Estimated by a model fitted to DFT

Calculations on the C_Ga–Gaᵢ complex in wurtzite GaN with estimated HSE06 (remark: shallow levels aren't counted) yield a (4+/2+) transition level above the valence band of 0.95 eV.

With ML-predicted HSE06, we obtain for the Ag_Si–Hf_Si complex in beta-N₄Si₃ (P6₃/m) (remark: shallow levels aren't counted) a (0/1−) acceptor level above the valence band of 0.89 eV.

Calculations on the Li_Al–Hᵢ complex in α-Al₂O₃ (R-3c) with surrogate HSE06 (remark: shallow levels aren't counted) yield a (2+/1+) double donor level above the valence band of 0.3 eV.

With ML-HSE06, we obtain for the Al_C–Fᵢ complex in diamond (C) (remark: shallow levels aren't counted) a (1−/2−) double acceptor level above the valence band of 3.2 eV.

Calculations on the Cl_C–S_C complex in 4H-CSi with surrogate HSE06 (remark: shallow levels aren't counted) yield a (4+/3+) transition level above the valence band of 1.08 eV.

With ML-estimated HSE06, we obtain for the Cᵢ–Hᵢ complex in monoclinic HfO₂ (remark: shallow levels aren't counted) a (5+/3+) transition level above the valence band of 2.35 eV.

Calculations on the Cuᵢ–Liᵢ complex in hexagonal La₂O₃ with ML-HSE06 (remark: shallow levels aren't counted) yield a (4+/3+) transition level above the valence band of 0.37 eV.

With ML-predicted HSE06, we obtain for C on O's site next to interstitial Cr in α-quartz SiO2 (P3221) (remark: shallow levels aren't counted) a (0/1−) acceptor level above the valence band of 5.93 eV.

With ML-estimated HSE06, we obtain for the V_B–Crᵢ complex in h-BN (remark: shallow levels aren't counted) a (1−/2−) double acceptor level above the valence band of 5.46 eV.

Calculations on B on In's site next to interstitial N in InGaZnO4 (P2/m) (an ordered alloy) with ML-HSE06 (remark: shallow levels aren't counted) yield a (1+/0) donor level above the valence band of 1.91 eV.

Calculations on N on Si's site next to a vacancy of Si in zinc-blende SiGe (F-43m) (an ordered alloy) with surrogate HSE06 (remark: shallow levels aren't counted) yield a (0/1−) acceptor level above the valence band of 0.38 eV.